{"compound": "Ba3Sc2Cr2Sb2O5", "space_group": "I4/mmm", "system": "neutral Cr monovacancy, Cr-rich growth conditions", "method": "ML-DFT (r2SCAN)", "energy of formation [eV]": 0.82}
{"compound": "Ru2PdGa4", "space_group": "I4/mmm", "system": "neutral Pd vacancy, Pd-rich", "method": "ML-DFT (r2SCAN)", "energy of formation [eV]": 1.30}
{"compound": "Mg2Ir5B2P", "space_group": "P4/mbm", "system": "neutral Mg vacancy, Mg-rich", "method": "ML-DFT (r2SCAN)", "energy of formation [eV]": 2.12}
{"compound": "UCaTeO6", "space_group": "P-31c", "system": "neutral Te vacancy, Te-rich", "method": "ML-DFT (r2SCAN)", "energy of formation [eV]": 3.45}